Surrogate-model predictions

compound & space group & system & functional & remark & result \\
\hline
monoclinic ZrO2 & - & nearest-neighbour pair of one Cu atom in place of a host Zr atom and one C atom in place of a host Zr atom & ML-estimated HSE06 & shallow levels aren't counted & -1/-2 charge-state transition energy above the VBM 2.09 eV \\
wurtzite GaN & - & missing Ga atom paired with a Cl atom at an interstitial site & surrogate HSE06 & shallow levels aren't counted & transition level above valence band (-1/-2) 1.98 eV \\
CuAu-I ordered InGaAs2 & - & complex of one Mg atom in place of a host In atom and the Co_i defect at nearest-neighbour separation, an ordered alloy & ML-HSE06 & shallow levels aren't counted & ε(+1/0) − E_V 0.36 eV \\
wurtzite ZnO & - & interstitial Zn atom in the first coordination shell of the Zn_i defect & ML-estimated HSE06 & shallow levels aren't counted & location of ε(+4/+2) above the valence band edge 1.99 eV \\
zinc-blende GaAs & - & N at an As site beside substitutional Li on the Ga sublattice & estimated HSE06 & shallow levels aren't counted & thermodynamic -1/-2 level above the valence band 0.29 eV \\
wurtzite BeO & - & complex of boron on the beryllium site and tellurium on the oxygen site & ML-predicted HSE06 & shallow levels aren't counted & ε(+2/+1) above the valence band maximum 1.39 eV \\
Hf0.5Zr0.5O2 in hafnia's polar orthorhombic form, with Hf and Zr in alternate (001) planes & - & yttrium at a zirconium site paired with an oxygen interstitial & estimated HSE06 & shallow levels aren't counted & transition level above valence band (+1/-1) 1.15 eV \\
4H-SiC & - & Ti_Si-Cu_i complex & surrogate HSE06 & shallow levels aren't counted & transition level above valence band (0/-1) 2.67 eV \\
α-quartz GeO2 & P3121 & Ca on Ge's site next to interstitial Li & surrogate HSE06 & shallow levels aren't counted & transition level above valence band (+1/0) 1.6 eV \\
low quartz (SiO2) & - & Cu_i-Cu_i pair & estimated HSE06 & shallow levels aren't counted & location of ε(+2/0) above the valence band edge 4.11 eV \\
HfO2 & Pca21 & Te-on-O substitution immediately neighbouring one Ca atom in place of a host Hf atom & ML-HSE06 & shallow levels aren't counted & 0/-2 ionization level above the VBM 2.47 eV \\
zinc-blende SiGe & - & complex of substitutional La on the Si sublattice and Sn in place of one Ge atom, an ordered alloy & ML-HSE06 & shallow levels aren't counted & position of the +1/0 level above the VBM 0.26 eV \\
2H-WS2 & P63/mmc & O_S-Sn_W complex & ML-estimated HSE06 & shallow levels aren't counted & ε(-1/-2) − E_V 0.57 eV \\
2H-MoS2 & P63/mmc & nearest-neighbor pair of a Mn atom at an interstitial site and Mg replacing a Mo atom & ML-estimated HSE06 & shallow levels aren't counted & +1/0 level, VBM-referenced 0.07 eV \\
silicon & - & nearest-neighbor pair of a Ni_i interstitial and a chromium interstitial & ML-HSE06 & shallow levels aren't counted & +1/0 charge-state transition energy above the VBM 1.06 eV \\
β-Si3N4 & - & Y substituting for Si in the first coordination shell of a single Mg atom replacing Si & ML-HSE06 & shallow levels aren't counted & location of ε(-2/-3) above the valence band edge 2.56 eV \\
rutile SnO2 & P42/mnm & As in place of one O atom next to a H_i interstitial & estimated HSE06 & shallow levels aren't counted & transition level above valence band (+6/+4) 0.68 eV \\
alpha-Al2O3 & - & substitutional Fe on the Al site and La substituting for Al on neighbouring sites & ML-predicted HSE06 & shallow levels aren't counted & thermodynamic charge transition level (0/-1) from the valence band 4.3 eV \\
hexagonal La2O3 & - & Cl substituting for O in the first coordination shell of the Sr_La substitutional defect & ML-estimated HSE06 & shallow levels aren't counted & transition level above valence band (+3/+2) 0.28 eV \\
hafnon (HfSiO4) & - & P substituting for Si in the first coordination shell of the As_O substitutional defect & ML-estimated HSE06 & shallow levels aren't counted & ε(+4/+3) − E_V 1.32 eV \\
β-Ga2O3 & - & As_Ga substitutional defect paired with the O_i defect at nearest-neighbour distance & estimated HSE06 & shallow levels aren't counted & energy of the +2/0 transition above the valence band top 2.07 eV \\
bixbyite Sc2O3 & - & zinc atom occupying a scandium site next to an extra, interstitial hydrogen atom & surrogate HSE06 & shallow levels aren't counted & 0/-2 charge-state transition energy above the VBM 4.2 eV \\
wurtzite AlN & P63mc & Li on Al's site next to a vacancy of Al & ML-predicted HSE06 & shallow levels aren't counted & E(-2/-3) − E_VBM 2.9 eV \\
fluorite CeO2 & - & complex of substitutional gallium on the oxygen sublattice and an extra, interstitial copper atom & ML-HSE06 & shallow levels aren't counted & transition level above valence band (+7/+6) 0.84 eV \\
rock-salt MgO & - & first-neighbour pair formed by the Ge-on-Mg substitution and substitutional Y on the Mg site & ML-predicted HSE06 & shallow levels aren't counted & thermodynamic charge transition level (+1/-1) from the valence band 5.55 eV \\
anatase TiO2 & - & V_O-Mn_i pair & ML-estimated HSE06 & shallow levels aren't counted & ε(+6/+5) above the valence band maximum 1.53 eV \\